* Ni(111) on a Mo-terminated Mo3Si(001) substrate: ML-r2SCAN+rVV10 (remark: this method failed a lab check) work of separation 4.19 J/m²
* Zr(0001) on a CaCO3(10−14) substrate: ML-r2SCAN+rVV10 (remark: this method failed a lab check) work of separation 1.25 J/m²
* Al3Sc(111) on a Si2N2O(110) substrate: ML-r2SCAN+rVV10 (remark: this method failed a lab check) work of separation 1.80 J/m²
* Ba(110) on a B-terminated Ta2B(001) substrate: ML-r2SCAN+rVV10 (remark: this method failed a lab check) work of separation 2.04 J/m²
* CoAl(110) on a Ta2Si(101) substrate: ML-r2SCAN+rVV10 (remark: this method failed a lab check) work of separation 4.07 J/m²
* Mo(110) on a LaGaO3(120) substrate: ML-r2SCAN+rVV10 (remark: this method failed a lab check) work of separation 2.10 J/m²
* Bi(0001) on a Ta2C(01−12) substrate: ML-r2SCAN+rVV10 (remark: this method failed a lab check) work of separation 1.98 J/m²
* CuAu(101) on a B-terminated MgB2(0001) substrate: ML-r2SCAN+rVV10 (remark: this method failed a lab check) work of separation 3.22 J/m²
* Na(110) on a CoO-terminated PtCoO2(01−11) substrate: ML-r2SCAN+rVV10 (remark: this method failed a lab check) work of separation 2.02 J/m²
* Ta(110) on a NaTaO3(001) substrate: ML-r2SCAN+rVV10 (remark: this method failed a lab check) work of separation 2.19 J/m²
* Au(111) on a TaB(101) substrate: ML-r2SCAN+rVV10 (remark: this method failed a lab check) work of separation 2.96 J/m²
* Bi(0001) on a Ti-terminated Ti5Si3(10−11) substrate: ML-r2SCAN+rVV10 (remark: this method failed a lab check) work of separation 1.79 J/m²